Q: What does ML-r²SCAN+rVV10 give for P-Te glass (26 at.% Te, balance P) (remark: a learned potential made the glass)?
A: The formation energy E$_f$ is 0.2 eV/atom.

Task: estimate the ML-r²SCAN+rVV10 result for amorphous Ga86Zn14 oxide (remark: a learned potential made the glass).
Answer: formation energy E$_f$ -2.0 eV/atom